Calculated results with some random noise added

* wurtzite AlN, defect pair of a native N interstitial and a B dopant on an Al site: approximate DFT-HSE06 complex binding energy (> 0 is attractive) for (B_Al–Nᵢ)⁰ from B_Al⁰ + Nᵢ⁰ 1.71 eV
* 4H-SiC, defect pair of a F interstitial and a Si monovacancy: approximate DFT-HSE06 (remark: v_Si–F_i can rearrange into a lower defect; v_Si can rearrange into a lower defect) complex binding energy (> 0 is attractive) for (V_Si–Fᵢ)²⁻ from V_Si¹⁻ + Fᵢ¹⁻ 1.89 eV
* corundum (Al₂O₃), defect pair of an O monovacancy and a Mg dopant on an Al site: approximate DFT-HSE06 complex binding energy (> 0 is attractive) for Fermi energy at mid-gap 0.78 eV
* diamond cubic Si (space group Fd-3m), B on Si's site next to interstitial Si: approximate DFT-HSE06 complex binding energy (> 0 is attractive) for (B_Si–Siᵢ)¹⁺ from B_Si¹⁻ + Siᵢ²⁺ 0.68 eV
* low quartz (SiO₂), defect pair of a Ge dopant on a Si site and a Ge dopant on a Si site: approximate DFT-HSE06 (remark: Ge_Si–Ge_Si(-2) has rearranged away from the named sites; some electrons of Ge_Si–Ge_Si(-2) may be the host's own; the host may rearrange around Ge_Si–Ge_Si(-2)) transition level (0/2−) below E_c 0.55 eV
* rutile GeO₂ (space group P4₂/mnm), defect pair of an O monovacancy and a Ga dopant on a Ge site: approximate DFT-HSE06 complex binding energy (> 0 is attractive) for Fermi energy at the conduction band edge 0.4 eV
* baddeleyite-type HfO₂, defect pair of a N dopant on an O site and a Mg dopant on a Hf site: approximate DFT-HSE06 complex binding energy (> 0 is attractive) for Fermi energy at the conduction band edge -0.75 eV
* baddeleyite (ZrO₂), defect pair of a H interstitial and an O monovacancy: approximate DFT-HSE06 (remark: the atom fills the vacancy) donor level (1+/0) above E_v 4.73 eV
* wurtzite GaN (space group P6₃mc), defect pair of a Ca dopant on a Ga site and a C dopant on a Ga site: approximate DFT-HSE06 complex binding energy (> 0 is attractive) for (C_Ga–Ca_Ga)⁰ from C_Ga¹⁺ + Ca_Ga¹⁻ 1.4 eV
* Nb (space group Im-3m), N migration by the interstitial mechanism, bcc: approximate DFT-r2SCAN three-dimensional migration energy 1 eV
* cubic GaP, defect pair of a S dopant on a P site and a Mg dopant on a Ga site: approximate DFT-HSE06 complex binding energy (> 0 is attractive) for (Mg_Ga–S_P)⁰ from Mg_Ga¹⁻ + S_P¹⁺ 0.55 eV
* zinc-blende GaAs, defect pair of a Sn dopant on a Ga site and a N dopant on an As site: approximate DFT-HSE06 complex binding energy (> 0 is attractive) for (N_As–Sn_Ga)¹⁺ from N_As⁰ + Sn_Ga¹⁺ 0.04 eV
* alpha-SnO (space group P4/nmm), N on O's site next to a vacancy of Sn: approximate DFT-HSE06 complex binding energy (> 0 is attractive) for Fermi energy at the conduction band edge -0.99 eV
* TiSi2 (space group Fddd), Au migration by the vacancy mechanism, C54, on Ti's site, paired with a vacancy of Ti: approximate DFT-r2SCAN barrier to migration in the [0 1 1] direction 4.96 eV
* Ga2O3 (space group C2/m), Mg migration by the vacancy mechanism, β-phase, on Ga's site, paired with a vacancy of Ga, charge -4: approximate DFT-r2SCAN (remark: The guest and the vacancy have formal charges of one sign, so they may repel, and be kept together only by the definition) barrier to migration in the [0 1 0] direction 2.25 eV
* rhombohedral LaAlO3 (space group R-3c), vacancy of O next to interstitial H: approximate DFT-HSE06 (remark: the atom fills the vacancy) complex binding energy (> 0 is attractive) for (V_O–Hᵢ)¹⁺ from V_O⁰ + Hᵢ¹⁺ 3.59 eV
* ZnTe (space group F-43m), Ti migration by the interstitial mechanism, zinc-blende, charge +2, unpaired electrons: 2: approximate DFT-r2SCAN three-dimensional migration energy 1.5 eV
* cuprite (Cu₂O), defect pair of a Zn dopant on a Cu site and a Na dopant on a Cu site: approximate DFT-HSE06 donor level (1+/0) above E_v 1.23 eV
* bulk 2H-WS₂ (space group P6₃/mmc), interstitial Pd diffusion, q = 0: approximate DFT-r2SCAN (0 0 1) in-plane migration barrier 0.52 eV
* diamond-cubic Ge (space group Fd3̄m), interstitial He diffusion, q = 0: approximate DFT-r2SCAN three-dimensional migration energy 0.6 eV
* h-BN, defect pair of a Si dopant on a B site and a C dopant on a B site: approximate DFT-HSE06 complex binding energy (> 0 is attractive) for neutral pair from neutral constituents 0.54 eV
* β-Si₃N₄, defect pair of a Ge dopant on a Si site and a B dopant on a Si site: approximate DFT-HSE06 (remark: some electrons of B_Si–Ge_Si(-3) may be the host's own) transition level (1−/3−) above E_v 5.62 eV
* bixbyite In₂O₃, defect pair of an In monovacancy and a Sn dopant on an In site: approximate DFT-HSE06 (remark: the host may rearrange around Sn_In–v_In(+1)) transition level (1+/2−) above E_v 1.97 eV
* wurtzite BeO (space group P6₃mc), diffusion of the Mg_Be-V_Be complex, q = -2: approximate DFT-HSE06 (0 0 1) in-plane migration barrier 1.22 eV
* Si2N2O (space group Cmc21), N on O's site next to O on N's site: approximate DFT-HSE06 complex binding energy (> 0 is attractive) for (N_O–O_N)¹⁺ from N_O⁰ + O_N¹⁺ -0.23 eV
* rutile SnO₂ (space group P4₂/mnm), defect pair of a N dopant on an O site and a Ga dopant on a Sn site: approximate DFT-HSE06 (remark: Ga_Sn–N_O(+4) may not be converged; N_O(+4) may not be converged; the host may rearrange around N_O(+4)) complex binding energy (> 0 is attractive) for (Ga_Sn–N_O)⁴⁺ from Ga_Sn⁰ + N_O⁴⁺ 4.28 eV
* zinc-blende ZnSe (space group F4̄3m), defect pair of a H interstitial and a Li dopant on a Zn site: approximate DFT-HSE06 complex binding energy (> 0 is attractive) for (Li_Zn–Hᵢ)²⁻ from Li_Zn¹⁻ + Hᵢ¹⁻ -0.24 eV
* anatase TiO₂ (space group I4₁/amd), defect pair of a N dopant on an O site and a Mg dopant on a Ti site: approximate DFT-HSE06 complex binding energy (> 0 is attractive) for (Mg_Ti–N_O)⁰ from Mg_Ti²⁻ + N_O²⁺ 0.67 eV
* cubic Y₂O₃, defect pair of a Hf dopant on an Y site and a Hf dopant on an Y site: approximate DFT-HSE06 complex binding energy (> 0 is attractive) for (Hf_Y–Hf_Y)¹⁻ from Hf_Y¹⁻ + Hf_Y⁰ 0.28 eV
* HfZrO4 (space group Pc), N on O's site next to Y on Hf's site, an ordered alloy: approximate DFT-HSE06 complex binding energy (> 0 is attractive) for (N_O–Y_Hf)⁰ from N_O¹⁺ + Y_Hf¹⁻ 0.65 eV
* zinc-blende InP (space group F4̄3m), defect pair of a S dopant on a P site and a S dopant on a P site: approximate DFT-HSE06 complex binding energy (> 0 is attractive) for (S_P–S_P)²⁺ from S_P¹⁺ + S_P¹⁺ -0.21 eV
* diamond (C), defect pair of a substitutional Sn dopant and a substitutional Mg dopant: approximate DFT-HSE06 complex binding energy (> 0 is attractive) for Fermi energy at the valence band edge 4.55 eV